Learned estimates of DFT results for known or invented materials:

Compound, Method, Remark, low-frequency dielectric constant
65.5HfO₂–21.5ZrO₂–7.3Nb₂O₅–5.6Al₂O₃ glass (mol%), ML-r2SCAN, a learned potential made the glass, 19.8
amorphous Hf55Ta27Al18 oxide, ML-r2SCAN, a learned potential made the glass, 17.2
76.1SiO₂–13.6Sc₂O₃–10.2GeO₂ glass (mol%), ML-r2SCAN, a learned potential made the glass, 6.16
87ZnO-13Ga₂O₃ glass (mol%), ML-r2SCAN, a learned potential made the glass, 12.1
amorphous P55Ca35Ti10 oxide, ML-r2SCAN, a learned potential made the glass, 8.8
61.3HfO₂–15.6P₂O₅–23.1TiO₂ glass (mol%), ML-r2SCAN, a learned potential made the glass, 13.8
74.3HfO₂–14.3Ta₂O₅–11.4SiO₂ glass (mol%), ML-r2SCAN, a learned potential made the glass, 16.7
amorphous Ti35Si28Nb24Al13 oxide, ML-r2SCAN, a learned potential made the glass, 13.0
Ge₂₉Sn₇Se₆₄ glass, ML-r2SCAN, a learned potential made the glass, 11.2
65.3Ta₂O₅-34.7MgO glass (mol%), ML-r2SCAN, a learned potential made the glass, 17.3
72.8SiO₂–9.8La₂O₃–11.6CaO–5.8Na₂O glass (mol%), ML-r2SCAN, a learned potential made the glass, 8.3
45SnO₂-39GeO₂-16TiO₂ glass (mol%), ML-r2SCAN, a learned potential made the glass, 12.5
Ge₈Se₆₃S₂₉ glass, ML-r2SCAN, a learned potential made the glass, 6.69
60.9SiO₂–27.8Al₂O₃–4.6B₂O₃–6.6SrO glass (mol%), ML-r2SCAN, a learned potential made the glass, 5.69
amorphous Fe45Al30Si25 oxynitride with 60% N, ML-r2SCAN, a learned potential made the glass, 12.1
93B₂O₃-7La₂O₃ glass (mol%), ML-r2SCAN, a learned potential made the glass, 4.89